Compound  Space group  Functional  Predicted direct gap E<sub>g</sub>,dir with spin-orbit coupling included [eV]
FrTiO(GdO<sub>4</sub>)  C2/c  ML-HSE06  4.7